Q: What does ML-r²SCAN+rVV10 shifted to the HSE06 gap give for C3H5AgOTe2 (space group P-421m)?
A: The ideal solar cell efficiency η (thickness L = 0.5 μm, direct absorption) is 20 %.

Q: What does ML-r²SCAN+rVV10 shifted to the HSE06 gap give for Al1 Cl1 Po1 (space group Pnnm)?
A: The ideal solar cell efficiency η (thickness L = 0.5 μm, direct absorption) is 4 %.

Q: What does ML-r²SCAN shifted to the HSE06 gap give for Ca1 Fe1 H8 Zn2 (space group P-3m1)?
A: The ideal solar cell efficiency η (thickness L = 0.5 μm, direct absorption) is 0 %.

Task: estimate the ML-r²SCAN shifted to the HSE06 gap result for F4 In2 Mn1 (space group I4/mmm).
Answer: ideal solar cell efficiency η (thickness L = 0.5 μm, direct absorption) 2 %

Task: estimate the ML-r²SCAN shifted to the HSE06 gap result for Ca3 O8 V2 (space group P-1).
Answer: ideal solar cell efficiency η (thickness L = 0.5 μm, direct absorption) 0 %

Q: What does ML-r²SCAN+rVV10 shifted to the HSE06 gap give for Al4 Au1 Br23 Fr2 Ga2 K2 (space group P-1)?
A: The ideal solar cell efficiency η (thickness L = 0.5 μm, direct absorption) is 0 %.

Q: What does ML-r²SCAN shifted to the HSE06 gap give for Br1 Cl1 N2 Sr4 (space group R-3m)?
A: The ideal solar cell efficiency η (thickness L = 0.5 μm, direct absorption) is 5 %.

Q: What does ML-r²SCAN shifted to the HSE06 gap give for YScO3 (space group C2/m)?
A: The ideal solar cell efficiency η (thickness L = 0.5 μm, direct absorption) is 0 %.